{"formula": "monoclinic Ga15RhON15", "sg": "Cm", "xc": "ML-r2SCAN, quasi-harmonic to first order", "mean linear thermal expansion coefficient at room temperature from r2SCAN [ppm/°C]": 4}
{"formula": "PbSnO3/BiGa0.25Sc0.75O3 grown on BaSnO3(001)", "xc": "an ML model of a dielectric-dependent hybrid + spin-orbit coupling", "remark": "this method failed a lab check", "valence band offset ΔEv (positive if lower in BiGa0.25Sc0.75O3) [eV]": -0.2}
{"formula": "amorphous Hf82Ge18 oxide", "xc": "ML-r²SCAN", "remark": "a learned potential made the glass", "static relative permittivity": 17}
{"formula": "orthorhombic Tl2B2S5", "sg": "Cmcm", "case": "at T = 300 K", "xc": "ML-r2SCAN+rVV10", "lattice contribution to thermal conductivity in the isotopically pure limit [W/(m K)]": 0.5}
{"formula": "NbC(100)/ML PdSe2 junction", "xc": "ML-r2SCAN+rVV10", "Wad (unrelaxed) [J/m2]": 1.2}
{"formula": "film of Cu3Au(111) on Ti-terminated Ti2AlN(0001) (211 MAX structure)", "xc": "ML-r2SCAN+rVV10", "remark": "this method failed a lab check", "ideal work of separation [J/m2]": 4.3}
{"formula": "Co(0001)/ML WSi2N4 junction", "xc": "ML-r2SCAN+rVV10 with HSE06 band edges", "remark": "this method failed a lab check", "electron Schottky barrier [eV]": 1.0}
{"formula": "ZrMgHf", "sg": "P-62m", "case": "(11-20) surface", "xc": "ML-r²SCAN", "Ead of F using r²SCAN [eV]": -2.9}
{"formula": "amorphous 59Al2O3·29.1SrO·12Y2O3", "xc": "ML-r²SCAN", "remark": "a learned potential made the glass", "ΔEf [eV per atom]": -3.3}
{"formula": "amorphous Ge17P12Se71", "xc": "ML-r2SCAN with HSE06's shift", "remark": "a learned potential made the glass; this method failed a lab check", "estimated optical band gap (Tauc) [eV]": 1.7}
{"formula": "tetragonal LiCa3Ga9Bi3Ir3", "sg": "I4mm", "xc": "ML-r²SCAN", "modulus of elasticity in shear [GPa]": 29}
{"formula": "tetragonal W3Ga2(210) surface", "sg": "P4/mbm", "xc": "ML-r²SCAN", "γ_surf [J/m2]": 1.9}
{"formula": "amorphous SiO2/HfO2 with an oxide layer of 75% Ge and 25% Ag", "xc": "ML-r²SCAN", "remark": "a learned potential made the glass; this method failed a lab check; the HfO2 is largely crystalline", "threshold voltage shift ΔVth [V]": -0.49}
{"formula": "orthorhombic HfFe2Al10", "sg": "Cmcm", "xc": "ML-r²SCAN", "plasma energy ħω_p [eV]": 2.0}
{"formula": "Al0.3125Ga0.6875As/AlAs grown on In0.25Ga0.75P(110)", "xc": "ML-HSE06 + spin-orbit coupling", "remark": "this method failed a lab check", "conduction band offset ΔEc (positive if lower in Al0.3125Ga0.6875As) [eV]": -0.4}
{"formula": "rhombohedral MgMo6O12", "sg": "R-3", "case": "O diffusion via vacancies, ion charge: 2, path: the easiest", "xc": "ML-r2SCAN on a learned potential's paths", "barrier height for migration [eV]": 1.3}